These calculated values have been blurred a little, so none is exact

* monoclinic HfO₂ (#14), V(Hf)-Ti(Hf) associate: approximate DFT-HSE06 (remark: Ti_Hf–v_Hf(-4) may not be converged; some electrons of Ti_Hf–v_Hf(-5) may be the host's own; Ti_Hf–v_Hf(-5) may not be converged; Ti_Hf–v_Hf can rearrange into a lower defect) trap level Et − Ev (-4/-5) 5.28 eV
* 4H-SiC, interstitial K diffusion, q=+1: approximate DFT-r2SCAN (remark: r2SCAN's barrier changed by -0.42 eV from the smaller supercell to the larger, so it may not be converged in the cell's size; At the highest saddle the closed shell isn't the lowest electronic state) energy barrier for migration within the (0 0 1) plane 1.81 eV